## HfSi4Te2Se7 [C222]
ML-r²SCAN+rVV10 results
cohesive energy Ec: 4.10 eV atom⁻¹

## rhombohedral Ba3ScSb3 [R3c, no. 161]
ML-r²SCAN+rVV10 results
energy separation ΔE to the next valence band: 0.006 eV

## tetragonal ReIrPtAl [I-4m2, no. 119]
ML-r²SCAN results
unscreened Drude ħω_p: 5.17 eV

## tetragonal ZnPt3P [P4/nmm, no. 129]
ML-r²SCAN results
figure of merit ρ0λ: 16.0 ×10⁻¹⁶ Ω m²

## monoclinic Si3HF6KO4S2 [C2/c, no. 15]
ML-HSE results
estimated direct band gap: 5.55 eV

## monoclinic Hf2PTe6 [C2/m, no. 12]
ML-r²SCAN+rVV10 results
interband imaginary permittivity ε″ at 1.25 eV: 10.9

## a-B0.089C0.911:H (10 at.% H, 3.199 g/cc)
ML-r²SCAN+rVV10 results
remark: a learned potential made the glass; the potential biases the coordination
mean coordination number (MCN): 3.9

## orthorhombic Nb3Ru4Sn [Pmma, no. 51]
ML-r²SCAN results
current spin polarization: 12 %

## amorphous Ta51Si40Fe9 oxide
ML-r²SCAN+rVV10 results
remark: a learned potential made the glass
average coordination number of the cations: 4.80

## tetragonal Ca2CuTeO6 [I4/m, no. 87]
ML-r²SCAN results
Debye temperature from the mean phonon frequency: 656 K

## hexagonal Ca4Cu6Pd3Ru6Au3 [P-62m, no. 189]
ML-r²SCAN results
ρλ product along the least favorable axis: 44.3 ×10⁻¹⁶ Ω m²

## hexagonal La2Au2NbAl [P-6m2, no. 187]
ML-r²SCAN+rVV10 results
ε2 at 633 nm: 21.4

## GdGe17Si6O47F [P1]
ML-r²SCAN results
maximum k_t²: 1.09 %

## Ag3Sn on Si(001), with segregated Zn
ML-r²SCAN with HSE06 band edges results
remark: this method failed a lab check
p-type barrier height: 0.55 eV

## Ag2YGaSe4 [I-4]
ML-r²SCAN+rVV10 and r²SCAN results
maximum k_t²: 1.02 %

## tetragonal Mn4SeS3 [P-4m2, no. 115]
ML-r²SCAN results
absolute value of the hydrostatic piezoelectric charge coefficient: 0.11 pC/N

## orthorhombic SrCuScSe2S [Cmcm, no. 63], nickel replacing copper
ML-HSE results
remark: further charges may be stable
Ec − ε(+1/0): 1.06 eV

## tetragonal Fe5Pt2Ir [I4/mmm, no. 139]
ML-r²SCAN results
real part of the dielectric function at 633 nm: -1.3

## tetragonal Cs2Sr3Sc2In7Ag [P4/m, no. 83]
ML-r²SCAN results
elastic constant C44: 17.6 GPa

## trigonal Cs2Sn(AsO4)2 [P-3, no. 147]
ML-r²SCAN+SOC results
r2SCAN Eg w/ SOC: 3.86 eV

## monoclinic NbB5O10 [P2, no. 3]
ML-r²SCAN shifted to the HSE06 gap results
optical constant n at 589 nm: 1.68

## amorphous Zr44Si33La16Nb7 oxide
ML-r²SCAN+rVV10 results
remark: a learned potential made the glass
average distance between bonded atoms: 2.084 angstrom

## Ba3U4Ni2W4O26 [C2/m]
ML-r²SCAN results
estimated direct band gap: 0.75 eV

## tetragonal Mg8PtCu3 [P4/mmm, no. 123]
ML-r²SCAN results
R at λ = 550 nm: 78.9 %